Q: What does ML-r2SCAN give for InV3O9 in C2/c?
A: The K_0 is 29 GPa.

Q: What does ML-LDA give for La8RhC2S5 in Imm2?
A: The formation enthalpy is -1.6 eV/atom.

Task: estimate the ML-r2SCAN result for the (10-12) facet of dicalcium stannide in P63/mmc.
Answer: surface energy per unit area 0.7 J/m²

Q: What does ML-r2SCAN give for Zr3Zn3In3Co4Pt3 in F-43m?
A: The modulus of elasticity in shear is 55 GPa.

Q: What does ML-r2SCAN+rVV10 give for a-In–Ge–Sb–Se (6 at.% In, 29 at.% Ge, 30 at.% Sb and 35 at.% Se) (remark: a learned potential made the glass)?
A: The density (d) is 5.4 g/cm^3.

Task: estimate the ML-r2SCAN result for a-Si–Te–Se (33 at.% Si, 47 at.% Te and 20 at.% Se) (remark: a learned potential made the glass).
Answer: ε_s 9

Q: What does ML-r2SCAN+rVV10 give for a-Ga–Mg–Sb–S (36 at.% Ga, 21 at.% Mg, 32 at.% Sb and 11 at.% S) (remark: a learned potential made the glass)?
A: The Young's modulus of elasticity is 54 GPa.

Task: estimate the ML-r2SCAN result for Ca2Au3Si in Cm.
Answer: intraband plasma frequency 3.7 eV

Task: estimate the ML-r2SCAN+D4 result for Ta2Nb2C3Te2 in P-3m1.
Answer: K_0 91 GPa

Task: estimate the ML-r2SCAN result for the (100) facet of rhodium diphosphide in C2/c (from the bulk band edges).
Answer: ionization potential 5.3 eV

Task: estimate the ML-r2SCAN+rVV10 result for C6H8Cl8Ge4Pt in Pnnm.
Answer: predicted electronic band gap 2.5 eV

Q: What does ML-r2SCAN give for the (100) surface of Ti4Fe3Al9 in P4/mmm?
A: The OOH adsorption energy using the regularized-restored SCAN (r²SCAN) functional is 2.0 eV.

Q: What does ML-r2SCAN with HSE06 band edges give for ZnO(10-10) contacted by Nb3Pb (remark: this method failed a lab check)?
A: The Schottky barrier to the conduction band is -0.1 eV.

Task: estimate the ML-r2SCAN+rVV10 with HSE06 band edges result for CuZn(110) on AlF3(10−10) (rhombohedral trifluoride structure).
Answer: Schottky barrier to the conduction band 2.4 eV

Task: estimate the ML-r2SCAN+rVV10 result for Sr4BiSbO in Cmcm.
Answer: formation enthalpy -1.8 eV/atom

Q: What does ML-PBEsol give for ThOs2Ge2 in I4/mmm?
A: The K_0 is 180 GPa.